# ML estimates for possibly hypothetical materials (not calculations)

* amorphous Si61Al21Co18 oxide: ML-r2SCAN with HSE06's shift (remark: a learned potential made the glass; this method failed a lab check) estimated Tauc gap 4.78 eV